# Output of a DFT surrogate for materials that may not exist (not simulated directly)

an ML model of a dielectric-dependent hybrid + spin-orbit coupling run on interface of KTaO₃ with SrSn₀.₇₅Ti₀.₂₅O₃ on a (001) NaTaO₃ substrate (remark: this method failed a lab check) finished: valence band offset (first layer relative to the second layer) = 0.12 eV
an ML model of a dielectric-dependent hybrid + spin-orbit coupling run on interface of Sr₀.₅Pb₀.₅SnO₃ with Sr₀.₅Ca₀.₅Sn₀.₇₅Ge₀.₂₅O₃ on a (001) SrTiO₃ substrate (remark: this method failed a lab check) finished: valence band offset (first layer relative to the second layer) = 1.28 eV
an ML model of a dielectric-dependent hybrid + spin-orbit coupling run on interface of K₀.₅Na₀.₅TaO₃ with SrZrO₃ on a (001) LSAT substrate (remark: this method failed a lab check) finished: valence band offset (first layer relative to the second layer) = 0.09 eV
an ML model of a dielectric-dependent hybrid + spin-orbit coupling run on interface of BiGaO₃ with PbTiO₃ on a (001) SrHfO₃ substrate (remark: this method failed a lab check) finished: valence band offset (first layer relative to the second layer) = -0.23 eV